Estimates, from a fitted model

If I recall correctly, YP12Rh4 has an ML-estimated bulk modulus B of 150 gigapascals.